At the ML-r2SCAN level, a neutral Ru vacancy defect in NbCoRuSn [No. 216] (Ru-rich) shows a formation enthalpy of 1.34 eV.
According to ML-r2SCAN, a neutral N vacancy defect in ZrNO$_{4}$ [No. 4] (N-rich) has a formation enthalpy of 1.72 eV.